ML estimates (not first-principles results)

compound; space group; case; theory; remark; result
PdBi2/monolayer platinum ditelluride junction; -; -; ML-r2SCAN+rVV10; -; ideal work of separation (unrelaxed) 0.46 J/m^2
In1 Ir1 Sc2; P4/mmm; -; ML-DFT (r2SCAN); -; plasma frequency 4.26 eV
KTa0.75Nb0.25O3/KTa0.25Nb0.75O3 on SrTiO3(001); -; -; an ML model of a dielectric-dependent hybrid + spin-orbit coupling; this method failed a lab check; valence band lineup (KTa0.75Nb0.25O3 measured from KTa0.25Nb0.75O3) -0.09 eV
As1 Ni3(100) surface; I-43d; -; ML-DFT (PBEsol); -; electron work function 4.84 eV
GaAs/In0.5625Al0.4375As on GaAs(001); -; -; ML-HSE06 + spin-orbit coupling; this method failed a lab check; valence band lineup (GaAs measured from In0.5625Al0.4375As) 0.04 eV
Hf1 N4 O4 Sc7; P4/mmm; -; ML-DFT (r2SCAN); -; K_0 216 GPa
Bi3H5F10; P4/n; F migration by the vacancy mechanism, charge: -1, path: the easiest; ML-r2SCAN on a learned potential's paths; -; migration energy barrier 0.23 eV
Na2 O3 Se1; P-3; -; ML-DFT (r2SCAN); -; K_0 40.2 GPa
Cs1 Er1 Te3 Zn1(021) surface; Cmcm; from the bulk band edges; ML-hybrid DFT (HSE06); 4f levels left out; ionization potential (IP) 4.75 eV
Ag1 Al3 As2 Se2; P-4m2; Ag vacancy defect; ML-hybrid DFT (HSE06); further charges may be stable; (0/-1) CTL above the VBM 0.15 eV
amorphous zirconium tellurium oxide (Te/(Zr+Te) = 0.48); -; -; ML-r2SCAN with HSE06's shift; "a learned potential made the glass; this method failed a lab check"; estimated optical band gap (Tauc) 3.91 eV
Mn2 Pd4 Sb1; P4/mmm; -; ML-DFT (r2SCAN); -; bulk resistivity at room temperature 19.1 μΩ cm
C9 Cl1 I12 N1; P-1; -; ML-r2SCAN+rVV10; -; CBM effective mass 2.45 m_0
Be1 Mg3 S4(100) surface; P-43m; -; ML-DFT (r2SCAN); -; surface formation energy 0.85 J/m^2
Cl8 K1 Pb1 Si2; R-3; -; ML-r2SCAN+U+rVV10; -; heat of formation -1.44 eV/atom
Fm-3m RbF(100) on Pna21 CdP2(100); -; -; ML-r2SCAN+rVV10 with HSE06 band edges; -; valence band lineup (RbF measured from CdP2) -4.23 eV
K1 Lu1 O8 W2(0001) surface; P-3m1; -; ML-DFT (r2SCAN); -; ionization potential (IP) 7.16 eV
orthorhombic K2PtS2(011) covered by orthorhombic germanium difluoride (011); -; -; ML-r2SCAN+rVV10 with HSE06 band edges; -; valence band lineup (GeF2 measured from K2PtS2) -2.28 eV
cubic HfRu(110) on a cubic lanthanum phosphide (100) substrate; -; -; ML-r2SCAN+rVV10; this method failed a lab check; separation work 2.39 J/m^2
MnPtTeO6; P312; -; ML-DFT (r2SCAN); without LO-TO splitting; maximum zone-center phonon frequency (no LO-TO splitting) 663 cm⁻¹
Co2 O6 Sr1 Ti1(0001) surface; R-3; from the bulk band edges; ML-hybrid DFT (HSE06); -; ionization potential (IP) 4.03 eV
amorphous SiO2/HfO2 interface modified by an oxide layer of 50 at.% Lu and 50 at.% Nd on a cation basis; -; -; ML-DFT (r2SCAN); "a learned potential made the glass; this method failed a lab check; the HfO2 is largely crystalline"; threshold voltage shift -0.415 V
Sb3Zr electrode on zirconia; -; -; ML-DFT (r2SCAN); "a learned potential made the glass; this method failed a lab check"; effective gate work function φ_m,eff 4.25 eV
monoclinic hafnium trisulfide (001) on an orthorhombic yttrium scandate (001) substrate; -; -; ML-r2SCAN+rVV10; this method failed a lab check; separation work 0.43 J/m^2